Calculated results with some random noise added

## GaN, vacancy-mediated S_N (V_N partner) in charge state +2, wurtzite
approximate r2SCAN results
remark: The guest and the vacancy have formal charges of one sign, so they may repel, and be kept together only by the definition
migration energy (within the (0 0 1) plane): 3.68 eV

## β-Ga2O3, Ge in place of one Ga atom next to a Zr atom occupying a Ga site
approximate HSE06 results
binding energy in the neutral charge state: 0.14 eV

## BN [F-43m], oxygen atom occupying a nitrogen site next to a V_B vacancy
approximate HSE06 results
transition level above valence band (-1/-2): 2.53 eV

## 4H-SiC [P63mc], F on C's site next to vanadium (V, which isn't a vacancy) on Si's site
approximate DFT-HSE06 results
binding energy E_b for (F_C–vanadium_Si)⁺³ formed from F_C⁺³ + vanadium_Si⁰ (energy cost of separating the pair): 0.55 eV

## β-Si3N4, +1 state of Ga atom at an interstitial site
approximate r2SCAN results
energy barrier for diffusion (excluding formation) (along [0 0 1]): 0.02 eV

## zinc-blende GaAs [F-43m], As monovacancy and the In_Ga substitutional defect side by side
approximate HSE06 results
remark: v_As can rearrange into a lower defect
binding energy of the pair in charge state -2: 0.45 eV

## wurtzite ZnO, one N atom in place of a host O atom in the first coordination shell of Na on the Zn sublattice
approximate HSE06 results
energy of the +2/-1 transition above the valence band top: 1.16 eV

## hafnon, HfSiO4, B at a site normally held by Si paired with the P_Si substitutional defect at nearest-neighbour distance
approximate HSE06 results
binding energy (positive if they attract) (B_Si(-1) + P_Si(+1) → B_Si–P_Si(0)): 0.37 eV